Estimates for ideal, clean interfaces

ML-estimated r²SCAN+rVV10 predicts that Pm-3m ErMg(111) on Pnma Sr2Ge(100) (remark: this method failed a lab check: work of separation) has an interface separation energy of 1.4 J/m2. ML-estimated r²SCAN+rVV10 predicts that β-W(110) on top of hexagonal Nb3Se4(10-10) has an interface separation energy of 2.76 J/m2.